A fitted model's guesses for known or invented materials (not calculations)

Formula & Space group & System & Functional & Remark & ε(0/+1) − E$_v$ [eV] \\
\hline
KGaCr2O8 & C2/m & Cr vacancy & ML-r2SCAN with HSE06 band edges & further charges may be stable & 2.9 \\
Cu$_2$B$_2$SeS$_3$ & C2, No. 5 & substitutional Br impurity at the Se site (BrSe) & ML-r2SCAN with HSE06 band edges & further charges may be stable & 1.7 \\
rubidium nickel sulfide (RbNi$_2$S$_3$) & R$\bar{3}$m, No. 166 & substitutional Br impurity at the S site (BrS) & ML-r2SCAN with HSE06 band edges & further charges may be stable & 0.9 \\
gallium orthoarsenate (GaAsO$_4$) & P3$_1$21, No. 152 & interstitial As ($\mathrm{As_{i}}$) & ML-r2SCAN with HSE06 band edges & further charges may be stable & 5.2 \\
copper cadmium aluminum telluride (CuCdAlTe$_3$) & Cm, No. 8 & Cd on the Cu site (CdCu) & ML-HSE & further charges may be stable & 1.5 \\
lanthanum copper aluminum selenide (La$_2$CuAlSe$_5$) & Cmc2$_1$, No. 36 & Al on the Cu site (AlCu) & ML-HSE & further charges may be stable & 1.5 \\
strontium aluminum phosphide (Sr$_3$AlP$_3$) & Cmce, No. 64 & substitutional Gd impurity at the Sr site (GdSr) & ML-HSE & further charges may be stable; 4f levels left out & 1.8 \\
Zn2SnO4 & I4/mmm & interstitial Zn & ML-HSE & further charges may be stable & 2.7 \\
AgCu2PSe4 & I-42m & Mg on Cu's site & ML-r2SCAN with HSE06 band edges & further charges may be stable & 1.3 \\
calcium titanium nitride (CaTiN$_2$) & P4/nmm, No. 129 & substitutional Ta impurity at the Ti site (TaTi) & ML-HSE & further charges may be stable & 2.0 \\
GeO2 & P42/mnm & Al on Ge's site & ML-HSE & further charges may be stable & 0.0 \\
CuTaPS$_5$ & P$\bar{1}$, No. 2 & S on the P site (SP) & ML-DD-RSH-CAM & further charges may be stable & 0.9 \\
barium yttrium silver telluride (BaYAgTe$_3$) & Cmcm, No. 63 & substitutional La impurity at the Ba site (LaBa) & ML-r2SCAN+rVV10 with HSE06 band edges & further charges may be stable & 1.3 \\
zirconium dioxide (ZrO$_2$) & P2$_1$/c, No. 14 & substitutional Cl impurity at the O site (ClO) & ML-HSE & further charges may be stable & 4.9 \\
CsTa3O6(SeO3)2 & P-3m1 & Br on O's site & ML-r2SCAN with HSE06 band edges & further charges may be stable & 3.4 \\
SnGe3O8 & Immm & Cr on Ge's site & ML-HSE & further charges may be stable & 0.5 \\
TlCrS2 & C2 & interstitial Cr & ML-HSE & further charges may be stable & 1.2 \\
Ca2GeO4 & Fd-3m & interstitial Ge & ML-DD-RSH-CAM & further charges may be stable & 5.1 \\
Sr6HfSe8 & Fm-3m & Se vacancy & ML-DD-RSH-CAM & further charges may be stable & 3.0 \\
Ga$_2$(CN$_2$)$_3$ & R$\bar{3}$c, No. 167 & interstitial N ($\mathrm{N_{i}}$) & ML-HSE & further charges may be stable & 1.0 \\
Bi$_2$AsS$_2$ & C2/m, No. 12 & substitutional N impurity at the S site (NS) & ML-r2SCAN+rVV10 with HSE06 band edges & further charges may be stable & 0.0 \\
Sr3(AlO3)P & P63/mmc & O on P's site & ML-HSE & further charges may be stable & 1.7 \\
GaSn2TaO6 & R3 & F on O's site & ML-HSE & further charges may be stable & 2.5 \\
Mn2TiO4 & P4322 & Mn on Ti's site & ML-DD-RSH-CAM & further charges may be stable & 0.4 \\